Estimates for ideal, clean interfaces

Formula & Functional & Remark & Work of separation [J m⁻²] \\
\hline
ScS(100) grown on Be$_{2}$C(111) & ML-predicted r²SCAN+rVV10 & this method failed a lab check: work of separation & 0.46 \\
Ta(110) grown on NaMgF$_{3}$(001) & ML-predicted r²SCAN+rVV10 & this method failed a lab check: work of separation & 0.83 \\
P6/mmm YSi2(10-10) on I-42d CuInS2(110) & ML-predicted r²SCAN+rVV10 & this method failed a lab check: work of separation & 0.75 \\
Ti$_{2}$AlC(0001) grown on Hf$_{5}$Si$_{3}$(0001) & ML-predicted r²SCAN+rVV10 & - & 4.29 \\
La$_{2}$TiO$_{5}$(001) grown on InGaSb$_{2}$(100) [zincblende (110)] & ML-predicted r²SCAN+rVV10 & - & 0.68 \\
Nb$_{5}$Te$_{4}$(110) grown on Sr$_{3}$P$_{2}$O$_{8}$(01$\bar{1}$2) & ML-predicted r²SCAN+rVV10 & this method failed a lab check: work of separation & 0.68 \\
bcc W(111) grown on PaN(111) & ML-predicted r²SCAN+rVV10 & - & 4.28 \\
Ir$_{3}$Si(101) grown on CdTe(111)B & ML-predicted r²SCAN+rVV10 & this method failed a lab check: work of separation & 1.79 \\
hexagonal CuAlO$_{2}$(10$\bar{1}$0) grown on SnF$_{4}$(001) & ML-predicted r²SCAN+rVV10 & - & 0.45 \\
TaGe$_{2}$(0001) grown on Cs(110) & ML-predicted r²SCAN+rVV10 & - & 0.98 \\
Ir$_{4}$Si$_{5}$(001) grown on TiB$_{2}$(0001) & ML-predicted r²SCAN+rVV10 & - & 5.17 \\
LaPt$_{2}$(111) grown on Nb(111) & ML-predicted r²SCAN+rVV10 & - & 3.02 \\
Pm-3m TbHg(111) on Im-3m Mo(111) & ML-predicted r²SCAN+rVV10 & - & 3.36 \\
R-3m BaNiF6(11-20) on R-3m RbSmS2(0001) & ML-predicted r²SCAN+rVV10 & - & 0.64 \\
Zr$_{2}$Ni(101) grown on HfSiO$_{4}$(110) & ML-predicted r²SCAN+rVV10 & this method failed a lab check: work of separation & 1.56 \\
Cu$_{3}$Al(001) grown on Pt(110) & ML-predicted r²SCAN+rVV10 & - & 4.19 \\
Hf(0001)/Sr-terminated SrZrO$_{3}$(010) (orthorhombic perovskite type) & ML-predicted r²SCAN+rVV10 & this method failed a lab check: a work of adhesion's change between two substrates & 1.33 \\
Pa-3 CuS2(100) on P4/nmm ThOTe(001) & ML-predicted r²SCAN+rVV10 & this method failed a lab check: work of separation & 0.55 \\
Hf$_{5}$Ge$_{3}$(10$\bar{1}$0) grown on Rb$_{2}$PtS$_{2}$(001) & ML-predicted r²SCAN+rVV10 & this method failed a lab check: work of separation & 0.45 \\
MnF$_{2}$(100) grown on MgSiN$_{2}$(100) & ML-predicted r²SCAN+rVV10 & - & 1.87 \\
SrH$_{2}$(001) grown on LaCuO$_{2}$(01$\bar{1}$2) & ML-predicted r²SCAN+rVV10 & - & 1.14 \\
Im-3m Na(100) on Pm-3m BaSnO3(110) & ML-predicted r²SCAN+rVV10 & this method failed a lab check: work of separation & 1.23 \\
Ti$_{2}$GaN(0001) grown on SiTe$_{2}$(10$\bar{1}$0) & ML-predicted r²SCAN+rVV10 & - & 3.26 \\
Na(110)/Sr$_{2}$TiO$_{4}$(001) (K2NiF4 type) & ML-predicted r²SCAN+rVV10 & this method failed a lab check: a work of adhesion's change between two substrates & 0.5 \\
V$_{2}$AlC(10$\bar{1}$0) grown on MgH$_{2}$(100) & ML-predicted r²SCAN+rVV10 & this method failed a lab check: work of separation & 1.39 \\
Fm-3m Al(110) on P6322 Ni3N(11-21) & ML-predicted r²SCAN+rVV10 & - & 3.42 \\
Si$_{2}$CN$_{4}$(100) grown on RuAl$_{2}$(111) & ML-predicted r²SCAN+rVV10 & - & 1.89 \\
Cd(0001)/ZnAl$_{2}$O$_{4}$(001) (spinel type) & ML-predicted r²SCAN+rVV10 & this method failed a lab check: a work of adhesion's change between two substrates & 0.51 \\
P63/mmc Ti(0001) on P21/c BaO2H2(001) & ML-predicted r²SCAN+rVV10 & this method failed a lab check: work of separation & 1.39 \\
MnIr(112) grown on Sr$_{3}$BiN(110) & ML-predicted r²SCAN+rVV10 & this method failed a lab check: work of separation & 1.55 \\
PrOI(001) grown on ZrSiO$_{4}$(110) & ML-predicted r²SCAN+rVV10 & - & 0.26 \\
Pnma SrH2(011) on Pnnm CaCl2(010) & ML-predicted r²SCAN+rVV10 & - & 0.69 \\